# Predictions of a model fitted to DFT for real and hypothetical materials (not calculations)

formula	space group	system	functional	remark	result
amorphous Ta83Nb17 oxide	-	-	ML-r2SCAN+rVV10	a learned potential made the glass	ρ 6.88 g cm⁻³
GeSnS3	R-3, rhombohedral	neutral vacancy on the Ge sublattice (V_Ge), Ge-rich	ML-r2SCAN+rVV10	-	defect formation enthalpy ΔH_f 1.67 eV